{"compound": "Y2Mg6Si3 (11-21) surface", "space_group": "P-62m, #189", "method": "an ML model of the study of adsorption in HSE06 (starting from r2SCAN's structures)", "adsorption energy of CO by HSE06 [eV]": -1.36}
{"compound": "CuSe2/β-Ga2O3 (100)", "method": "ML-r2SCAN", "interface energy [J/m²]": 1.22}
{"compound": "LiSr4SiS4", "space_group": "I-4, #82", "method": "ML-GW (G₀W₀@r2SCAN)", "estimated band gap [eV]": 2.72}
{"compound": "Tl3BS3 (001) surface", "space_group": "P2_1/m, #11", "system": "from the bulk band edges", "method": "ML-r2SCAN+rVV10", "ionization potential [eV]": 4.59}
{"compound": "Mg2Ti3O8", "space_group": "P6_3mc, #186", "method": "ML-r2SCAN+rVV10", "formation energy [eV per atom]": -3.26}
{"compound": "ordered Sn0.875Ge0.125O2", "space_group": "Immm, #71", "system": "H(i) center", "method": "ML-DD-RSH-CAM", "remark": "further charges may be stable", "transition level above valence band (+1/0) [eV]": 4.14}
{"compound": "YCu5/InAlAs2 (001)", "method": "ML-r2SCAN with HSE06 band edges", "remark": "this method failed a lab check", "electron barrier [eV]": 0.29}
{"compound": "Co (0001)/Mg-terminated cubic perovskite-structured KMgF3 (001) interface", "method": "ML-r2SCAN+rVV10 with HSE06 band edges", "electron barrier [eV]": 4.77}
{"compound": "V8In", "space_group": "Pnnm, #58", "method": "ML-r2SCAN", "shear modulus [GPa]": 57}
{"compound": "CsCeSiSe4", "space_group": "P2_12_12_1, #19", "method": "ML-r2SCAN+rVV10", "formation energy [eV per atom]": -1.48}
{"compound": "a-Si33.3Al2.1O54.3N10.3", "method": "an ML model of a learned potential", "density [g/cm³]": 2.39}
{"compound": "CuAu(101) on Ru-ended RuSi(111) (caesium chloride structure)", "method": "ML-r2SCAN+rVV10", "remark": "this method failed a lab check", "work of separation [J/m²]": 2.72}